Crystal	Symmetry	Case	Functional	E$_{form}$ [eV]
ZnAl$_{2}$Te$_{4}$	Ibam	V$_\text{Te}^{0}$ center, Te-rich	ML-r²SCAN	2.59
Sc$_{4}$AuSbO	Cmcm	V$_\text{O}^{0}$ center, O-rich	ML-r²SCAN	6.47
Mg4Ga2N	I41/amd	neutral Ga vacancy, Ga-rich	ML-r²SCAN	1.60
La$_{6}$Ge$_{2}$BiTe$_{3}$	C2/m	V$_\text{Te}^{0}$ center, Te-rich	ML-r²SCAN+rVV10	4.65
Er$_{7}$Ge$_{3}$N$_{11}$	P42$_{1}$2	V$_\text{Er}^{0}$ center, Er-rich	ML-r²SCAN	8.97
Na$_{2}$SrGeSe$_{4}$	I-42m	V$_\text{Ge}^{0}$ center, Ge-rich	ML-r²SCAN+rVV10	3.66
La12Ce8Bi5Se15	P-1	neutral La vacancy, La-rich	ML-r²SCAN+rVV10	1.81
ThZn$_{2}$O$_{4}$	P2/c	V$_\text{O}^{0}$ center, O-rich	ML-HSE06+D3	4.56